According to ML-r2SCAN, Y$_{2}$SF$_{4}$ in R$\bar{3}$m has a valence-band separation E$_{v1}$ − E$_{v2}$ of 0.00 eV. According to ML-PBEsol, Y$_{2}$Ca$_{3}$Ti$_{4}$O in R$\bar{3}$m has a density of 3.5 g/cm³. At the ML-r2SCAN level, BaMg3Pd3 in P63/m shows a −ε′/ε″ (633 nm) of 0.9. At the ML-r2SCAN level, CaZrAl$_{2}$Zn$_{4}$Pd$_{10}$ in P$\bar{3}$m1 shows a reflectance (λ = 633 nm) of 54 %. According to ML-r²SCAN shifted to the HSE06 gap, GeVO$_{4}$ in I4$_{1}$/amd has a photon energy hν at the 10 per micron onset of direct absorption of 3.5 eV. According to ML-r²SCAN+U, Na2MgO2 in Cmc21 (at 300 K) has a κ-weighted median phonon speed of 3.6 km/s. According to ML-r2SCAN, V$_{3}$Fe$_{2}$Pd$_{3}$Pt$_{3}$ in Pmmn has a reflectance (λ = 450 nm) of 60 %. According to ML-r2SCAN, Au₂DySb₂ in I4/mmm, tetragonal has a Young's modulus E of 41 GPa.